Machine-learning estimates for materials that may not exist (not calculations).

TiN(001)/Sn-terminated CaSnO3(010) interface by ML-r2SCAN+rVV10 with HSE06 band edges → φBn 0.48 eV
Ni(111)/YOF(0001) interface by ML-r2SCAN+rVV10 with HSE06 band edges → φBn 3.14 eV
K(110)/YF3(010) interface by ML-r2SCAN+rVV10 with HSE06 band edges → φBn 1.89 eV
Pb(001)/KBr(001) interface by ML-r2SCAN+rVV10 with HSE06 band edges → φBn 2.53 eV
TiN(001)/LaOBr(001) interface by ML-r2SCAN+rVV10 with HSE06 band edges → φBn 0.48 eV
Sb(0001)/rutile-type TiO2(101) interface by ML-r2SCAN+rVV10 with HSE06 band edges → φBn 0.53 eV
TiN(001)/KCl(001) interface by ML-r2SCAN+rVV10 with HSE06 band edges → φBn 1.68 eV
Na(110)/polar orthorhombic hafnia-type ZrO2(110) interface by ML-r2SCAN+rVV10 with HSE06 band edges → φBn 1.05 eV
Ru(0001)/CaMoO4(112) interface by ML-r2SCAN+rVV10 with HSE06 band edges → φBn 0.81 eV
Ca(001)/SrF2(110) interface by ML-r2SCAN+rVV10 with HSE06 band edges → φBn 1.36 eV
Ir(111) on SiC(110) (zinc blende structure) by ML-r2SCAN+rVV10 with HSE06 band edges → φBn 0.90 eV
Pt(111)/YTaO4(010) interface by ML-r2SCAN+rVV10 with HSE06 band edges → φBn 1.93 eV
Cd(0001)/SrO(110) interface by ML-r2SCAN+rVV10 with HSE06 band edges → φBn 1.53 eV
Pb(111)/KBr(110) interface by ML-r2SCAN+rVV10 with HSE06 band edges → φBn 2.38 eV
Cu3Au(111)/LiYF4(101) interface by ML-r2SCAN+rVV10 with HSE06 band edges → φBn 4.41 eV
TiAl(101)/PbO(001) interface by ML-r2SCAN+rVV10 with HSE06 band edges → φBn 0.57 eV